Machine-learning estimates for possibly hypothetical materials.

With ML-HSE06, we obtain for the (10-14) surface of BaCo2(AsO4)2 (R32) (from the bulk band edges) an ionization potential of 7.2 eV.
With ML-HSE06, we obtain for the (10-1) surface of SrPdCo2F8 (P2/m) (from the bulk band edges) an ionization potential of 7.1 eV.